Machine-learning estimates.

Calculations on Zr₂Ga₄SbSeBr₄Cl (#164) with ML-r²SCAN yield a magnetic moment of 0.000 Bohr magnetons per atom.
With ML-r²SCAN, we obtain for the magnesium zinc oxide Mg₂ZnO₃ (#139) a vm of 5.40 km/s.
Calculations on the yttrium tantalum antimonide Y₃Ta₁₂Sb (#123) with ML-r²SCAN yield an unscreened free-electron (Drude) plasma energy of 3.12 eV.
With ML-r²SCAN, we obtain for AlHf3N5 (P21/m) an intensity of the strongest IR band of 3431 km/mol.